Surrogate-model predictions

A Cu interstitial defect complexed with a Fe interstitial defect in monoclinic HfO2 was studied in ML-HSE06, where its binding energy (positive if they attract) (Cu_i(-1) + Fe_i(-1) → Cu_i–Fe_i(-2)) equals 0.52 eV.